Machine-learning estimates for possibly hypothetical materials (not first-principles results).

Au8Pd2Bi4Zr2Sr (space group #160), (11-20)-oriented surface by ML-r2SCAN => workfunction 4.29 eV
bilayer VS2Br2 by ML-r2SCAN+rVV10 (remark: this method failed a lab check) => energy per unit area required to separate the layers 0.220 J/m²
CdP2 (space group #96), P-site Ge by an ML model of the study of a defect (r2SCAN, against HSE06's band edges) (remark: further charges may be stable) => formation energy of the defect with the Fermi level at mid-gap, under growth conditions that favour it 0.81 eV
Nd2YN2 (space group P42/mnm) by ML-r2SCAN => modulus of rigidity 63 GPa
PdK2GeO4 (space group #38) by ML-r2SCAN => m_e* 1.99 m_0
Sr2Ca15As2 (space group R-3m) by ML-r2SCAN => plasma energy 1.95 eV
Si/Si0.21875Ge0.6875Sn0.09375 heterojunction, (110) orientation, at the in-plane lattice constant of GaAs by ML-HSE06 with spin–orbit coupling (remark: this method failed a lab check) => VBO (Si relative to Si0.21875Ge0.6875Sn0.09375) -0.61 eV
MoLaO3 (space group #62) by ML-HSE06, on the structure from r2SCAN+U+rVV10 => high-frequency relative permittivity 5.50
Be2SrP2 (space group #140), (001)-oriented surface by ML-r2SCAN => γ_surf 0.82 J/m²
TaB4 (space group #58) by ML-r2SCAN => bulk resistivity at room temperature 19.6 μΩ·cm
InAs/Al0.1875Ga0.8125Sb on Al0.5625Ga0.4375Sb(001) by ML-HSE06 with spin–orbit coupling (remark: this method failed a lab check) => VBO (InAs relative to Al0.1875Ga0.8125Sb) -0.47 eV
Fm-3m NiO(100) on P-421m BaS3(001) by ML-r2SCAN+rVV10 (remark: this method failed a lab check) => work per unit area to separate the interface into two free surfaces 0.55 J/m²